| compound | symmetry | method | upper limit of the phonon spectrum [cm-1] |
|---|---|---|---|
| KMgAsO₄·6H₂O | Pmn2₁ | ML-DFT-r2SCAN | 3576 |
| Li₃Ag₂Al₅S₁₀ | I4̄ | ML-DFT-r2SCAN | 526 |
| NaAlTe2 | I4/mcm | ML-r²SCAN+rVV10 | 365 |
| SrCuZn₃ | I4mm | ML-DFT-r2SCAN | 199 |